Compound; Space group; Case; Method; Remark; Result
Ta24Os5Ag3; C222; (112) surface; ML-r²SCAN; -; surface energy σ 2.92 J m-2
NiRu3IrPd2(201); Pnma, #62; -; ML-r²SCAN; -; r²SCAN adsorption energy of H -0.68 eV
β-(AlxGa1−x)2O3 (x = 0.375)/β-(InxGa1−x)2O3 (x = 0.125) heterostructure grown on β-Al0.25Ga1.75O3(001); -; -; an ML model of a dielectric-dependent hybrid + SOC; this method failed a lab check; valence band offset ΔEv (positive if lower in β-In0.25Ga1.75O3) -0.07 eV
a-Ge–As–Te (21 at.% Ge, 22 at.% As and 57 at.% Te); -; -; ML-r²SCAN+rVV10; a learned potential made the glass; E 21.1 GPa